Estimates from a network trained on simulations for materials that may not exist (not calculations).

Q: What does ML-r²SCAN+rVV10 give for RbSr4Sb3O (No. 140)?
A: The effective mass of conduction electrons within the a–b plane is 1.0 m_0.

Task: estimate the ML-r2SCAN result for BaMg4Zn4 (No. 137).
Answer: spectral reflectance R(λ) at 650 nm 70 %

Task: estimate the ML-r²SCAN+rVV10 result for Ba2CaPd3Bi4 (No. 115).
Answer: B 59 GPa

Task: estimate the ML-r²SCAN+U+rVV10 result for copper(II) hexafluoroantimonate (No. 2).
Answer: vibrational Helmholtz free energy at 200 K 42 meV per atom

Q: What does ML-r2SCAN give for HfNbAl4Ir6 (No. 47)?
A: The 11 component of the elastic stiffness tensor in Voigt notation is 418 GPa.

Q: What does ML-r2SCAN give for CaSi(BO3)2 (R-3)?
A: The highest LO phonon frequency at Γ is 1452 cm^-1.

Task: estimate the ML-r²SCAN+U shifted to the HSE06 gap result for CaCo3Fe8O16 (No. 115).
Answer: predicted optical absorption onset relative to E_g 0.73 eV

Task: estimate the ML-r²SCAN shifted to the HSE06 gap result for BaSn7F16 (Pbcn).
Answer: Abbe no. 24

Task: estimate the ML-r²SCAN+U result for Ti2CoCu3Ir3O18 (No. 2).
Answer: maximum plasma energy ħω_p 1.3 eV

Q: What does ML-r2SCAN give for SrMgTi2O6 (No. 26)?
A: The heat capacity per unit mass at constant volume and 298 K is 0.63 J g⁻¹ K⁻¹.

Q: What does ML-r2SCAN give for Co5AuS8 (F-43m)?
A: The formation enthalpy with spin-orbit coupling is -0.4 eV atom⁻¹.

Q: What does ML-r²SCAN+rVV10 give for BOs2F13 (R32)?
A: The volume dependence of the magnetic moment, ∂ln m/∂ln V is 0.0.

Task: estimate the ML-r2SCAN result for Cr4FeIr7 (No. 2).
Answer: transport spin polarisation 2 %

Q: What does ML-r²SCAN+rVV10 give for MnZn7Sn16As16 (No. 166)?
A: The ρ_calc is 5.8 g/cm³.

Task: estimate the ML-r2SCAN result for V3CIn (No. 8).
Answer: average elastic wave velocity v_m 3.8 km s⁻¹

Q: What does ML-r2SCAN give for K2BaMo2O8 (No. 15)?
A: The cohesive energy E_c is 5.4 eV atom⁻¹.